Formula & Symmetry & Method & Remark & Result \\
\hline
Gd$_2$HfS$_5$ & Pnma & ML-r²SCAN & - & static dielectric constant 18.5 \\
2L-CdCl$_2$ & - & ML-r2SCAN+rVV10 & this method failed a lab check & work of separation 0.181 J/m^2 \\
ZnS$_{0.375}$Te$_{0.625}$–In$_{0.5}$Ga$_{0.5}$As$_{0.8125}$P$_{0.1875}$ heterointerface, pseudomorphic on InP(001) & - & ML-HSE06 with spin–orbit coupling & this method failed a lab check & valence band offset (ZnS$_{0.375}$Te$_{0.625}$ relative to In$_{0.5}$Ga$_{0.5}$As$_{0.8125}$P$_{0.1875}$) -0.23 eV \\
Tl$_2$CsI$_3$ & Immm & ML-r2SCAN+rVV10 & - & hole effective mass m$_h$* 0.72 m_e \\
In$_{0.6875}$Ga$_{0.3125}$As$_{0.8125}$P$_{0.1875}$–InP$_{0.5}$Sb$_{0.5}$ heterointerface, pseudomorphic on InP(110) & - & ML-HSE06 with spin–orbit coupling & this method failed a lab check & conduction band offset (InP$_{0.5}$Sb$_{0.5}$ relative to In$_{0.6875}$Ga$_{0.3125}$As$_{0.8125}$P$_{0.1875}$) 0.36 eV \\
In0.625Al0.1875Ga0.1875As/Al0.875Ga0.125As0.1875Sb0.8125 on InP(001) & - & ML-HSE06 with spin–orbit coupling & this method failed a lab check & valence band offset (In$_{0.625}$Al$_{0.1875}$Ga$_{0.1875}$As relative to Al$_{0.875}$Ga$_{0.125}$As$_{0.1875}$Sb$_{0.8125}$) -0.45 eV \\
α-Ti$_3$AlC$_2$(0001)/C15 MgCu$_2$(100) interface & - & ML-r2SCAN+rVV10 & this method failed a lab check & work of separation 3.60 J/m^2 \\
VCr$_5$Ir$_6$ & Immm & ML-r²SCAN & - & estimated E$_g$ 0.00 eV \\